Calculated results with some random noise added

4H-SiC (space group P63mc), Ti on Si's site next to interstitial O; approximate hybrid DFT (HSE06); binding energy of the complex (energy released on pairing) for Ti_Si^× + O_i^• → (Ti_Si-O_i)^• 0.87 eV
Cu2O (space group Pn-3m), Cl on O's site next to a vacancy of Cu; approximate hybrid DFT (HSE06); binding energy of the complex (energy released on pairing) for Cl_O^• + Va_Cu′ → (Cl_O-Va_Cu)^× 1.78 eV
beta-Ga2O3 (space group C2/m), C on O's site next to Hf on Ga's site; approximate hybrid DFT (HSE06) (remark: C_O–Hf_Ga(+5) may not be converged; the host may rearrange around C_O–Hf_Ga(+5)); binding energy of the complex (energy released on pairing) for C_O^•••• + Hf_Ga^• → (C_O-Hf_Ga)^••••• -2.15 eV
zinc-blende GaAs (space group F-43m), Be on Ga's site next to Ga on As's site; approximate hybrid DFT (HSE06); binding energy of the complex (energy released on pairing) for Be_Ga′ + Ga_As^× → (Be_Ga-Ga_As)′ 0.13 eV
corundum (Al2O3), C–F complex (C_Al–F_O); approximate hybrid DFT (HSE06) (remark: C_Al–F_O(-3) has rearranged away from the named sites; C_Al–F_O can rearrange into a lower defect; the host may rearrange around C_Al(-3)); binding energy of the complex (energy released on pairing) for C_Al′′′ + F_O^× → (C_Al-F_O)′′′ 5.12 eV
InGaZnO4 (space group P2/m), Hf–vacancy complex (Hf_In–Va_Ga), ordered alloy phase; approximate hybrid DFT (HSE06) (remark: the host may rearrange around Hf_In–v_Ga(+1); Hf_In–v_Ga can rearrange into a lower defect; the host may rearrange around v_Ga(0); v_Ga can rearrange into a lower defect); binding energy of the complex (energy released on pairing) for Hf_In^• + Va_Ga^× → (Hf_In-Va_Ga)^• 0.57 eV
monoclinic HfO2, Si–F complex (Si_Hf–F_i); approximate hybrid DFT (HSE06) (remark: Si_Hf–F_i(+2) can rearrange into a lower defect; Si_Hf–F_i can rearrange into a lower defect; the host may rearrange around Si_Hf–F_i(+2); F_i(+1) can rearrange into a lower defect; F_i can rearrange into a lower defect); binding energy of the complex (energy released on pairing) for Si_Hf^• + F_i^• → (Si_Hf-F_i)^•• 0.62 eV
CuAu-I ordered InGaAs2 (space group P-4m2), Sn–Sn complex (Sn_In–Sn_In), ordered alloy phase; approximate hybrid DFT (HSE06) (remark: Sn_In–Sn_In(+2) can rearrange into a lower defect); binding energy of the complex (energy released on pairing) for Sn_In^• + Sn_In^• → (Sn_In-Sn_In)^•• -0.29 eV